Output of a DFT surrogate for possibly hypothetical materials (not first-principles results).

Sr3Mg8Cu(NbO4)8 in No. 147 was studied in ML-PBE0, where its maximum local moment m_max equals 0.8 Bohr magnetons. Within ML-r2SCAN, Ta11CrSi4 in No. 2 is found to have a maximum local moment m_max of 1.8 Bohr magnetons. Within ML-r2SCAN, ZrZn2Ni4Ir2Pt3 in P-1 is found to have a maximum local moment m_max of 0.7 Bohr magnetons. Ni2In2O5 in No. 12 was studied in ML-r²SCAN+U, where its maximum local moment m_max equals 1.7 Bohr magnetons. Within ML-r2SCAN, YRu3Ga2 in No. 191 is found to have a maximum local moment m_max of 0.8 Bohr magnetons. Co23TcPt8 in No. 38 was studied in ML-r2SCAN, where its maximum local moment m_max equals 2.2 Bohr magnetons. MnAl3As8H2Pd3 in No. 150 was studied in ML-r2SCAN, where its maximum local moment m_max equals 4 Bohr magnetons. LaHf2V2Fe12O23 in Pc was studied in ML-r²SCAN+U+rVV10, where its maximum local moment m_max equals 3.8 Bohr magnetons.